Values estimated by a neural network for materials that may not exist:

ML-r²SCAN+rVV10 with HSE06 band edges run on CaSc2O4(001)/PbF4(001) heterostructure finished: hole barrier from the film into the substrate = 2.82 eV
ML-r²SCAN+rVV10 with HSE06 band edges run on Pnma Sn2S3(101) on Fm-3m SnTe(110) finished: hole barrier from the film into the substrate = -0.91 eV